Task: estimate the ML-r2SCAN meta-GGA result for amorphous Al47Si46Y7 oxide (remark: a learned potential made the glass).
Answer: predicted electronic gap counting tail states 4.5 eV

Q: What does ML-HSE06 hybrid DFT give for non-crystalline Ga8As4Te88 (remark: a learned potential made the glass)?
A: The predicted energy gap excluding band tails is 1.2 eV.

Task: estimate the ML-HSE06 hybrid DFT result for non-crystalline Sb14Te32Se54 (remark: a learned potential made the glass).
Answer: predicted energy gap excluding band tails 1.3 eV

Task: estimate the ML-r2SCAN+D3 result for non-crystalline Ge46Si7As25Te22 (remark: a learned potential made the glass).
Answer: predicted energy gap excluding band tails 1.1 eV

Task: estimate the ML-HSE06 hybrid DFT result for non-crystalline Ge19Si19As18Se44 (remark: a learned potential made the glass).
Answer: predicted energy gap excluding band tails 2.1 eV

Q: What does ML-HSE06 hybrid DFT give for non-crystalline Ge17Si26Se2S55 (remark: a learned potential made the glass)?
A: The predicted energy gap excluding band tails is 2.9 eV.

Q: What does ML-HSE06 hybrid DFT give for non-crystalline Ge6Sb31Se49S14 (remark: a learned potential made the glass)?
A: The predicted energy gap excluding band tails is 2.0 eV.

Task: estimate the ML-r2SCAN meta-GGA result for non-crystalline 74.2SiO2·13.2Al2O3·12.6Y2O3 (remark: a learned potential made the glass).
Answer: predicted electronic gap counting tail states 4.7 eV

Q: What does ML-r2SCAN meta-GGA give for amorphous Si76Mg17Al7 oxide (remark: a learned potential made the glass)?
A: The predicted electronic gap counting tail states is 4.6 eV.

Q: What does ML-r2SCAN+D3 give for non-crystalline Ga20Si26Se54 (remark: a learned potential made the glass)?
A: The predicted energy gap excluding band tails is 2.0 eV.

Task: estimate the ML-HSE06 hybrid DFT result for non-crystalline Si8Se47S45 (remark: a learned potential made the glass).
Answer: predicted energy gap excluding band tails 2.7 eV

Task: estimate the ML-r2SCAN+D3 result for non-crystalline Ge35Si14Te51 (remark: a learned potential made the glass).
Answer: predicted energy gap excluding band tails 1.1 eV